* MnFeAlO₄ in Imma: ML-r2SCAN+U and HSE06 band strength A of the most intense IR absorption 1094 km/mol
* Ti2AlFe4Si2Ir2 in Pnma: ML-r2SCAN meta-GGA width of the hyperbolic region 0.00 eV